non-crystalline In2O3-HfO2 (43.9 mol% In2O3, balance HfO2) / ML-r²SCAN+rVV10 (remark: a learned potential made the glass) / per-atom formation energy -2.6 eV per atom
junction between AgTaO3 and CaHfO3 on a (001) KTa0.5Nb0.5O3 substrate / an ML model of a dielectric-dependent hybrid + SOC (remark: this method failed a lab check) / CBO (CaHfO3 relative to AgTaO3) 2.5 eV
monolayer arsenene on a Tl (10-10) electrode / ML-r²SCAN+rVV10 / rigid work of separation 0.4 J/m2
(331)-oriented W3Be surface in Fm-3m, No. 225 / ML-r²SCAN / WF 4.7 eV
non-crystalline Si0.6Al0.34Y0.06OxNy (N/(N+O) = 0.39) / ML-r²SCAN (remark: a learned potential made the glass) / predicted Eg including tail states 3.5 eV
Pd3O3Ru in Cmmm, No. 65 / ML-r²SCAN / intraband plasma frequency 2.8 eV
TbHg (111) grown on hexagonal NbN (10-11) / ML-r²SCAN+rVV10 (remark: this method failed a lab check) / work of separation W_sep 3.1 J/m2
monolayer PdSe2 on AuAl2(111) / ML-r²SCAN+rVV10 with HSE06 band edges (remark: this method failed a lab check) / barrier height ΦBn 0.9 eV
CuGa2/diamond (100) contact / ML-r²SCAN with HSE06 band edges (remark: this method failed a lab check) / barrier height ΦBn 4.7 eV
non-crystalline Y2O3/La2O3-doped SiO2 (9.3 mol% Y2O3 and 7 mol% La2O3) / ML-HSE06 (remark: a learned potential made the glass) / predicted Eg including tail states 5.9 eV
Li2AgSiO4 in Pc, No. 7 / ML-DD-r²SCANH / predicted electronic band gap 2.8 eV
MgSc4Al6O16 in P-3, No. 147 / ML-HSE06 / predicted electronic band gap 6.1 eV
Y6Si2AsTe3 in C2/m, No. 12 / ML-r²SCAN / bulk modulus B0 68 GPa
(010)-oriented SrGaS3 surface in Pbca, No. 61 / ML-RPBE / O adsorption energy (RPBE) 1.1 eV
La5Sn2Bi in I4/mcm, No. 140 / ML-r²SCAN / shear modulus 24 GPa
Na17Fe5O16 in Cm / ML-r²SCAN+U / predicted electronic band gap 2.3 eV
Mn3Pd2Pt3 in Cmmm, No. 65 / ML-r²SCAN / shear modulus 79 GPa
YNi6Si6 in P-4b2, (001) surface / ML-RPBE / H adsorption energy (RPBE) -0.2 eV
Ti3NbIn2 in P-3m1, (01-11) surface / ML-r²SCAN / WF 3.9 eV
Sr4Sc3O10 in I4/mmm, No. 139 / ML-r²SCAN / intraband plasma frequency 1.5 eV
Ca2Ac2Mg3Zn in Fm-3m, No. 225 / ML-r²SCAN / bulk modulus B0 30 GPa
Cu3CoF8 in P1, No. 1 / ML-HSE06 / high-frequency dielectric constant ε∞ 2.4
RaC2O4·H2O in C2/m, No. 12 / ML-r²SCAN / predicted electronic band gap 3.7 eV
junction between PbTi0.25Ge0.75O3 and KNbO3 on a (001) LaAl0.5Ga0.5O3 substrate / an ML model of a dielectric-dependent hybrid + SOC (remark: this method failed a lab check) / VBO (PbTi0.25Ge0.75O3 relative to KNbO3) 1.0 eV